Surrogate-model predictions

estimated r2SCAN+rVV10 run on Ni₃Sn₄(001)/Li₃P(0001) (remark: this method failed a lab check: work of separation) finished: ideal work of separation (W_sep) = 0.87 J/m²
estimated r2SCAN+rVV10 run on Au(111)/MgTiO₃(0001) (remark: this method failed a lab check: work of separation) finished: ideal work of separation (W_sep) = 0.81 J/m²
estimated r2SCAN+rVV10 run on Zr(0001) on Ta2Si(112) (CuAl2 structure) (remark: this method has passed no lab check, and failed one on pairs that react) finished: separation work = 4.24 J/m²
estimated r2SCAN+rVV10 run on Cu₂GeTe₃(010)/LaMg₃(110) finished: ideal work of separation (W_sep) = 1.56 J/m²
estimated r2SCAN+rVV10 run on CuAu₃(100)/VIr₃(100) finished: ideal work of separation (W_sep) = 5.04 J/m²
estimated r2SCAN+rVV10 run on TaN(101̄0) [P6̄m2]/MgAg(100) finished: ideal work of separation (W_sep) = 2.16 J/m²
estimated r2SCAN+rVV10 run on LaGa₂(101̄2)/K₂HgO₂(001) (remark: this method failed a lab check: work of separation) finished: ideal work of separation (W_sep) = 1.5 J/m²
estimated r2SCAN+rVV10 run on Cu₂CdSnS₄(103)/BaO₂(110) finished: ideal work of separation (W_sep) = 0.71 J/m²
estimated r2SCAN+rVV10 run on TaMoN(001)/HfIr₃(100) finished: ideal work of separation (W_sep) = 3.35 J/m²
estimated r2SCAN+rVV10 run on Y(0001) on BeO(11−20) (wurtzite structure) (remark: this method failed a lab check: a work of adhesion's change between two substrates) finished: separation work = 1.2 J/m²
estimated r2SCAN+rVV10 run on F-43m AlAs(110) on Pnma Nd2S3(101) finished: ideal work of separation (W_sep) = 0.62 J/m²
estimated r2SCAN+rVV10 run on Y₃Ge₄(001)/ScTaO₄(110) (remark: this method failed a lab check: work of separation) finished: ideal work of separation (W_sep) = 1.39 J/m²
estimated r2SCAN+rVV10 run on CuSe₂(010)/HfB₁₂(110) finished: ideal work of separation (W_sep) = 2.37 J/m²
estimated r2SCAN+rVV10 run on Pd₄Se(001)/TiGa₃(112) finished: ideal work of separation (W_sep) = 3.7 J/m²
estimated r2SCAN+rVV10 run on In(110)/CuAl₂(101) finished: ideal work of separation (W_sep) = 1.54 J/m²
estimated r2SCAN+rVV10 run on P63/mmc Hf(10-11) on R32 Ni3S2(10-11) finished: ideal work of separation (W_sep) = 3.58 J/m²